Machine-learning estimates for materials that may not exist

amorphous Sb0.37Te0.16S0.47; ML-r2SCAN with HSE06's shift (remark: a learned potential made the glass; this method failed a lab check); estimated optical band gap (Tauc): 1.3 eV
interface of InAlAs (In content 12.5%) with InAsP (P content 75%), coherently strained to (110)-oriented GaAs; ML-HSE06 with spin–orbit coupling (remark: this method failed a lab check); valence band step from InAs0.25P0.75 to In0.125Al0.875As: -0.3 eV